Surrogate-model predictions

{"compound": "α-Al2O3", "system": "complex of a single Ti atom replacing Al and Li on the Al sublattice at nearest-neighbour separation", "method": "surrogate HSE06", "remark": "shallow levels aren't counted", "position of the +1/0 level above the VBM [eV]": 0.82}